{"compound": "Ga2AlAsTe3", "space_group": "Cm", "method": "ML-r²SCAN+rVV10", "vibrational free energy at 600 K [meV/atom]": -182}